Calculated results with some random noise added

Within approximate HSE, B_{Si}-Au_{Si} in diamond cubic Si [Fd-3m] is found to have an acceptor ionization energy (0/-) of 0.49 eV.